Surrogate-model predictions

## HfO2 (Pca21), Mg on Hf's site next to interstitial Cr
ML-estimated HSE06 results
remark: shallow levels aren't counted
(2+/+) double donor level below the conduction band: 4.23 eV

## ZB GaAs, nearest-neighbor Sn_{Ga}–Ta_{Ga} pair
ML-predicted HSE06 results
binding energy E_b (neutral defects, positive = bound): 0.09 eV

## 2H-WSe2 (P63/mmc, no. 194), nearest-neighbor C_{W}–Sc_{W} pair
surrogate HSE06 results
remark: shallow levels aren't counted
(0/-) acceptor level above the valence band: 0.41 eV

## β-Ga2O3 (C2/m, no. 12), nearest-neighbor Br_{O}–Ca_{Ga} pair
ML-estimated HSE06 results
binding energy E_b ((Br_{O}-Ca_{Ga})[0] formed from Br_{O}[+] + Ca_{Ga}[-], positive = bound): 0.45 eV

## wurtzite BeO, Pt_{i} migration, neutral charge state
ML-predicted r²SCAN results
migration barrier: 1.01 eV

## wurtzite ZnO (P63mc, no. 186), nearest-neighbor C_{O}–v_{Zn} pair
ML-HSE06 results
remark: shallow levels aren't counted
(0/2-) transition level above the valence band: 2.51 eV

## baddeleyite (ZrO2), nearest-neighbor Cu_{i}–Fe_{i} pair
surrogate HSE06 results
remark: shallow levels aren't counted
(5+/4+) transition level above the valence band: 1.29 eV

## HfZrO4 (Pc), Re on Hf's site next to Ti on Zr's site, an ordered alloy
ML-predicted HSE06 results
binding energy E_b ((Re_{Hf}-Ti_{Zr})[4+] formed from Re_{Hf}[3+] + Ti_{Zr}[+], positive = bound): -0.1 eV

## h-BN (P63/mmc, no. 194), nearest-neighbor P_{B}–C_{i} pair
estimated HSE06 results
remark: shallow levels aren't counted
(+/0) donor level above the valence band: 2.47 eV

## wurtzite GaN (P63mc), interstitial H next to interstitial vanadium (V, which isn't a vacancy)
ML-estimated HSE06 results
remark: shallow levels aren't counted
(3+/2+) triple donor level above the valence band: 0.9 eV

## bixbyite In2O3 (Ia-3), Sr on In's site next to interstitial H
surrogate HSE06 results
remark: shallow levels aren't counted
(+/0) donor level above the valence band: 0.35 eV

## α-Al2O3, nearest-neighbor Sr_{Al}–O_{i} pair
surrogate HSE06 results
remark: shallow levels aren't counted
(+/0) donor level above the valence band: 1 eV

## rutile TiO2, barium at the titanium position neighboring vanadium in an interstitial position
ML-HSE06 results
remark: shallow levels aren't counted
(3+/+) transition level above the valence band: 0.82 eV

## 4H-SiC, nearest-neighbor Te_{Si}–Li_{i} pair
ML-estimated HSE06 results
binding energy E_b (neutral defects, positive = bound): 0.98 eV

## rutile GeO2, vacancy-mediated carbon diffusion on the oxygen sublattice, neutral charge state
estimated r²SCAN results
migration barrier: 2.84 eV

## diamond cubic Si, chlorine in an interstitial position neighboring vanadium in an interstitial position
estimated HSE06 results
remark: shallow levels aren't counted
(+/0) donor level above the valence band: 0.73 eV